# Values estimated by a neural network for real and hypothetical materials (not calculations)

| Compound | Symmetry | Case | Functional | Remark | Result |
|---|---|---|---|---|---|
| Na3Mn(PO4)4 | Pm, monoclinic | - | ML-r2SCAN+U | - | G 23.3 GPa |
| NiV4O11 | C2/m, monoclinic | (101) surface plane | ML-r2SCAN meta-GGA | - | ionization potential 8.17 eV |
| Nb3FeCo2Se8S4 | P-3m1, trigonal | - | ML-r2SCAN+rVV10 | - | ΔE_f -0.71 eV atom⁻¹ |
| Y3Sc5 | P4/mmm | - | ML-r2SCAN meta-GGA | - | plasma frequency 2.40 eV |
| CaMgMn2V8O24 | C2, monoclinic | - | ML-r2SCAN+U | - | predicted band gap 1.71 eV |
| amorphous Al63Sr27Ta10 oxide | - | - | ML-r2SCAN with HSE06's shift | a learned potential made the glass; this method failed a lab check | predicted E_g (Tauc) 5.46 eV |
| NaHf3Te6 | P-3m1 | - | ML-optB86b-vdW | - | ΔE_f -0.85 eV atom⁻¹ |
| amorphous In43Sn37Se20 oxide | - | - | ML-r2SCAN+rVV10 | a learned potential made the glass | energy of formation from the elements -1.70 eV atom⁻¹ |
| ordered Mg0.25Cd0.75O | Amm2, orthorhombic | - | ML-r2SCAN and r2SCAN+rVV10 | - | ion-clamped dielectric constant 4.67 |
| CeTeI | P4/nmm, tetragonal | - | ML-r2SCAN+rVV10 | - | hole effective mass m_h* 5.9 m0 |
| BaMgBiF | P4/nmm, tetragonal | C substituting for Bi (C_Bi) | ML-r2SCAN+rVV10 with HSE06 band edges | further charges may be stable | E(0/−) - E_VBM 0.71 eV |
| C9H14CuF3O3S | P-1, triclinic | - | ML-HSE06 hybrid DFT | - | ion-clamped dielectric constant 2.43 |
| Ba3MgAlInGe6O19 | Cmcm, orthorhombic | - | ML-r2SCANh | without LO-TO splitting | maximum zone-center phonon frequency (no LO-TO splitting) 935 1/cm |
| tetragonal WSi2(110) on a tetragonal HfO2(100) substrate, lattice match 3 | - | - | ML-r2SCAN+rVV10 with HSE06 band edges | this method failed a lab check | n-type Schottky barrier height 2.28 eV |
| MgTi3Te4 | Pmc2_1, orthorhombic | - | ML-r2SCAN, quasi-harmonic to first order | - | r²SCAN orientation-averaged coefficient of linear thermal expansion at 300 K 12.6 ppm/°C |
| Sr3Ir2S9 | R-3c, rhombohedral | - | ML-r2SCAN meta-GGA | - | hole effective mass m_h* 1.17 m0 |
| In0.875Al0.125As0.25P0.75/GaAs0.5625Sb0.4375 heterostructure, pseudomorphic on Ge(110) | - | - | ML-HSE06 + spin-orbit coupling | this method failed a lab check | valence band offset (first layer relative to the second layer) -0.75 eV |
| CuPd(110)/rock salt-type HfN(110) interface | - | - | ML-r2SCAN+rVV10 | this method failed a lab check | work of separation 3.60 J m-2 |
| AgBi5O8 | F-43m, cubic | - | ML-HSE06 hybrid DFT | - | ΔE_f -0.91 eV atom⁻¹ |
| Ta4Fe15Cu2O29 | P2_1, monoclinic | - | ML-r2SCAN+U | without LO-TO splitting | maximum zone-center phonon frequency (no LO-TO splitting) 765 1/cm |
| Rb4Hf2ZnBr10Cl4 | P-1 | - | ML-r2SCAN+rVV10 | - | ΔE_f -1.86 eV atom⁻¹ |
| tellurium in rhodium at 650 K | - | - | ML-r2SCAN meta-GGA | - | Gibbs energy of GB segregation -0.92 eV |
| BiZrSbO6 | P-31c, trigonal | (0001) surface plane, from the bulk band edges | ML-HSE06 hybrid DFT | - | ionization potential 5.92 eV |
| Ca3Bi2Si3O12 | Pmmn, orthorhombic | - | ML-r2SCAN meta-GGA | - | static ε_r 13.9 |